These calculated values have been blurred a little, so none is exact.

This section concerns Mo in Pt at 700 K, whose GB segregation free energy in approximate DFT-r2SCAN is 0.20 eV.
Going by approximate DFT-HSE06, the binding energy (> 0 is attractive) for neutral defects for Sc on Zr's site next to Ti on Zr's site in monoclinic ZrO2 (P21/c) should be about -0.3 eV.
Our approximate DFT-HSE06 estimate of the acceptor ionization energy (-1/0) for the Zr_La-Hf_La complex in hexagonal lanthanum sesquioxide (remark: a level of Hf_La–Zr_La(-1) may be missing) is 5.40 eV.
The approximate DFT-r2SCAN data give the segregation energy from bulk Ge for P in place of Ge at the interface of GaAs on Ge(001) (1.55×10¹⁴ per cm²) as about -0.18 eV.
The approximate DFT-r2SCAN number for the barrier to migration in the [1 0 0] direction of migration of the magnesium interstitial in monoclinic hafnium zirconate (HfZrO4) (Pc, no. 7, ordered ferroelectric, charge state +2) is about 2.35 eV.
According to approximate DFT-r2SCAN, the ε(-2/-1) − Ev for the Hf_Al-Hf_Al complex in wurtzite aluminium nitride (P63mc, no. 186) equals 4.84 eV.
For substitutional P on Ge or Si sites at the Si0.5Ge0.5/Ge(001) interface (impurity sheet density 1.55×10¹⁴ cm⁻²) (remark: the alloy is an ordered stand-in), we find the approximate DFT-r2SCAN ΔE (substituting for Ge in Ge atomic layer 3, relative to the main interface site) to be 0.19 eV.
Based on approximate r2SCAN+rVV10 with HSE06 band edges, the conduction band step from WSe2 to Mo0.75W0.25Te2 for MoxW1−xTe2 (x = 0.75)/WSe2 bilayer is estimated at about -0.3 eV.
For the Si0.75Ge0.25/Si(001) interface containing Li interstitials (impurity sheet density 0.84×10¹⁴ cm⁻²) (remark: the alloy is an ordered stand-in), approximate DFT-r2SCAN gives the segregation energy from bulk Si as -0.10 eV.
We consider PtTeS on phosphorene (remark: unreliable, as it has next to no gap), for which the approximate r2SCAN+rVV10 with HSE06 band edges conduction band step from phosphorene to PtTeS is about -1.3 eV.
According to approximate r2SCAN with HSE06 band edges, the Schottky barrier height for holes for a Sc3Si5 contact on 6H-SiC(000-1) (remark: this method failed its lab check) equals 2.51 eV.
Modelling the Ta_Hf-La_Zr complex in monoclinic hafnium zirconate (HfZrO4) (Pc, no. 7, ordered arrangement of the alloy atoms) with approximate DFT-HSE06, one finds that the ε(0/+1) − Ev is 0.59 eV.
